Estimates for ideal, clean interfaces

formula & functional & remark & work of separation [J/m²] \\
\hline
Y(0001) deposited on polar orthorhombic hafnia-structured ZrO2(110) & ML-estimated r2SCAN+rVV10 & this method failed a lab check: a work of adhesion's change between two substrates & 2.36 \\
TaSi2(0001) [P6422]/Ta2Se(001) [P4/nmm] & ML-estimated r2SCAN+rVV10 & - & 0.91 \\
P63/mmc Sr(0001) on Pnma PtSi(101) & ML-estimated r2SCAN+rVV10 & - & 2.58 \\
LuMg(100) [Pm-3m]/RuAs2(010) [Pnnm] & ML-estimated r2SCAN+rVV10 & this method failed a lab check: work of separation & 3 \\
Co2FeAl(111) [Fm-3m]/InVO4(010) [Cmcm] & ML-estimated r2SCAN+rVV10 & this method failed a lab check: work of separation & 1.92 \\
Pnma PtSi(101) on P63/mcm Y5Ge3(0001) & ML-estimated r2SCAN+rVV10 & - & 3.09 \\
Re(0001) deposited on O-terminated PdCoO2(0001) & ML-estimated r2SCAN+rVV10 & this method has passed no lab check, and failed one on pairs that react & 3.86 \\
P63/mmc Ti2GaC(0001) on P63/mmc Hf(0001) & ML-estimated r2SCAN+rVV10 & - & 4.41 \\
P4/nmm Ba2OTe(001) on Fm-3m TmN(100) & ML-estimated r2SCAN+rVV10 & - & 0.42 \\
Si(111) [Fd-3m]/CdSiAs2(110) [I-42d] & ML-estimated r2SCAN+rVV10 & - & 1.69 \\
InSbS3(001) [Pnma]/YN(100) [Fm-3m] & ML-estimated r2SCAN+rVV10 & - & 0.72 \\
TiSi2(001) [Cmcm]/Zn3Mo2O9(101) [P21/m] & ML-estimated r2SCAN+rVV10 & this method failed a lab check: work of separation & 0.93 \\
Fm-3m Au(110) on Pnnm PtGe2(010) & ML-estimated r2SCAN+rVV10 & - & 2.08 \\
LiO(10-12) [P63/mmc]/CsHgF3(110) [Pm-3m] & ML-estimated r2SCAN+rVV10 & - & 1.21 \\
Im-3m Na(110) on I4/mcm Zr2Si(101) & ML-estimated r2SCAN+rVV10 & - & 1.07 \\
ZnCO3(10-14) [R-3c]/TeO3(10-11) [R-3c] & ML-estimated r2SCAN+rVV10 & - & 0.69 \\